# Machine-learning estimates for known or invented materials

Within ML-r2SCAN, triclinic ZnTi6Ge4SO19 [P1] is found to have a mh of 11 m_e.
rhombohedral TlLi3F6 [R3] was studied in ML-r2SCAN+rVV10, where its mh equals 6 m_e.
Within ML-r2SCAN, Ra3CdTa2O9 [P-3m1] is found to have a mh of 1.8 m_e.
triclinic C13Fr13F3N2O4Se [P-1] was studied in ML-r2SCAN+rVV10, where its mh equals 7 m_e.
Sr3Nb6O11 [P-3m1] was studied in ML-r2SCAN+rVV10, where its mh equals 1.3 m_e.
NaCoTaO4 [Pm] was studied in ML-r2SCAN+U, where its mh equals 6 m_e.
Within ML-r2SCAN+rVV10, orthorhombic TaK3TeS3 [Cmc2_1] is found to have a mh of 2.0 m_e.
Within ML-r2SCAN, LiRbPdF5 [C2/c] is found to have a mh of 1.9 m_e.